Machine-learning estimates, not calculations

Sb at a substitutional site paired with a K interstitial (Sb_Si–K_i) in diamond cubic silicon was studied in surrogate hybrid DFT (HSE06), where its pairing energy (positive if bound) for neutral defects equals -0.12 eV.
Be on Si's site next to F on Si's site in 4H-SiC in P63mc was studied in ML-estimated hybrid DFT (HSE06), where its pairing energy (positive if bound) for Fermi level in the middle of the gap equals 1.64 eV.
Hf replacing In paired with Na replacing Zn (HfIn–NaZn) in IGZO (InGaZnO4) in No. 10 (an ordered alloy) was studied in surrogate hybrid DFT (HSE06), where its pairing energy (positive if bound) for (Hf_In–Na_Zn)^+ formed from Hf_In^+ + Na_Zn^0 equals 0.18 eV.
Within estimated hybrid DFT (HSE06), As on Hf's site next to Y on Hf's site in monoclinic HfO2 in P21/c is found to have a pairing energy (positive if bound) for Fermi level at the conduction band minimum of -0.44 eV.
A vacancy of O next to a vacancy of Zr in monoclinic ZrO2 in P21/c was studied in ML-hybrid DFT (HSE06), where its pairing energy (positive if bound) for (V_O–V_Zr)^3- formed from V_O^+ + V_Zr^4- equals 1.76 eV.
Within estimated hybrid DFT (HSE06), Be on Al's site next to S on O's site in alpha-Al2O3 in R-3c is found to have a pairing energy (positive if bound) for (Be_Al–S_O)^5+ formed from Be_Al^+ + S_O^4+ of 3.13 eV.
F replacing N paired with W replacing Ga (FN–WGa) in wurtzite gallium nitride was studied in ML-hybrid DFT (HSE06), where its pairing energy (positive if bound) for Fermi level at the conduction band minimum equals 1.1 eV.
Nb replacing B paired with a vacancy on the B sublattice (NbB–VB) in h-boron nitride was studied in estimated hybrid DFT (HSE06), where its pairing energy (positive if bound) for (Nb_B–V_B)^- formed from Nb_B^0 + V_B^- equals 3.94 eV.